melt-quenched amorphous La–Si–Mg–Ti–O (15 at.% La, 11.9 at.% Si, 8.1 at.% Mg, 3.5 at.% Ti and 61.5 at.% O) | an ML model of a learned potential | density: 4.48 g/cm³
amorphous Al79Sc15Ta4Sb2 oxide | an ML model of a learned potential | density: 3.45 g/cm³
melt-quenched amorphous GaGeSb (atomic ratio Ga:Ge:Sb = 44:38:18) | an ML model of a learned potential | density: 5.06 g/cm³
amorphous Mg56Y23Te21 oxide | an ML model of a learned potential | density: 4.22 g/cm³
melt-quenched amorphous GeAsSbSe (atomic ratio Ge:As:Sb:Se = 37:5:16:42) | an ML model of a learned potential | density: 4.92 g/cm³
amorphous Si55Ta27Al18 oxide | an ML model of a learned potential | density: 3.57 g/cm³
amorphous As36Sb8S56 | an ML model of a learned potential | density: 3.26 g/cm³
melt-quenched amorphous SiAsTeSe (atomic ratio Si:As:Te:Se = 14:23:50:13) | an ML model of a learned potential | density: 4.68 g/cm³
melt-quenched amorphous Ta–Si–Sr–Al–O–N (20.1 at.% Ta, 8.4 at.% Si, 6.2 at.% Sr, 1.8 at.% Al, 38 at.% O and 25.4 at.% N) | an ML model of a learned potential | density: 6.09 g/cm³
melt-quenched amorphous GaGeAsS (atomic ratio Ga:Ge:As:S = 9:27:31:33) | an ML model of a learned potential | density: 4.02 g/cm³
melt-quenched amorphous GaGeAsTeS (atomic ratio Ga:Ge:As:Te:S = 6:26:5:36:27) | an ML model of a learned potential | density: 4.46 g/cm³
melt-quenched amorphous Si–Al–Ta–O (14 at.% Si, 10 at.% Al, 9.4 at.% Ta and 66.6 at.% O) | an ML model of a learned potential | density: 3.77 g/cm³
melt-quenched amorphous La–Si–Y–O–N (21.7 at.% La, 14.2 at.% Si, 3.6 at.% Y, 49 at.% O and 11.5 at.% N) | an ML model of a learned potential | density: 5.15 g/cm³
amorphous Al34Mg27Sc21Si18 oxide | an ML model of a learned potential | density: 3.00 g/cm³
melt-quenched amorphous Si–Mg–O (28.8 at.% Si, 6.8 at.% Mg and 64.4 at.% O) | an ML model of a learned potential | density: 2.29 g/cm³
melt-quenched amorphous GaGeSiTeSe (atomic ratio Ga:Ge:Si:Te:Se = 4:13:5:69:9) | an ML model of a learned potential | density: 5.12 g/cm³
melt-quenched amorphous TeS (atomic ratio Te:S = 65:35) | an ML model of a learned potential | density: 4.95 g/cm³
S-Ga-As glass (11 at.% Ga and 11 at.% As, balance S) | an ML model of a learned potential | density: 2.53 g/cm³
amorphous Te54Al33Ta13 oxynitride with 31% N | an ML model of a learned potential | density: 4.88 g/cm³
melt-quenched amorphous Si–Ta–O (16.4 at.% Si, 14.5 at.% Ta and 69.1 at.% O) | an ML model of a learned potential | density: 4.37 g/cm³
melt-quenched amorphous Ta–Al–Si–O (20.1 at.% Ta, 5.6 at.% Al, 5.3 at.% Si and 69.1 at.% O) | an ML model of a learned potential | density: 5.38 g/cm³
amorphous As50Ba38Al12 oxide | an ML model of a learned potential | density: 4.23 g/cm³
melt-quenched amorphous GeSiTe (atomic ratio Ge:Si:Te = 25:18:57) | an ML model of a learned potential | density: 4.76 g/cm³
amorphous Si41Sc39Al11Mg9 oxide | an ML model of a learned potential | density: 2.96 g/cm³
amorphous Sb3Si4Se47Te46 | an ML model of a learned potential | density: 4.98 g/cm³
amorphous Si77Y23 oxynitride with 40% N | an ML model of a learned potential | density: 3.32 g/cm³
amorphous Si64La36 oxynitride with 18% N | an ML model of a learned potential | density: 4.11 g/cm³
melt-quenched amorphous GaSiSe (atomic ratio Ga:Si:Se = 13:14:73) | an ML model of a learned potential | density: 3.81 g/cm³
amorphous Ge80Al20 oxide | an ML model of a learned potential | density: 3.13 g/cm³
amorphous Si27Se47S26 | an ML model of a learned potential | density: 2.65 g/cm³
melt-quenched amorphous Al–Ga–La–O (24 at.% Al, 13.2 at.% Ga, 2.8 at.% La and 60 at.% O) | an ML model of a learned potential | density: 3.72 g/cm³
melt-quenched amorphous SbTeS (atomic ratio Sb:Te:S = 29:21:50) | an ML model of a learned potential | density: 4.50 g/cm³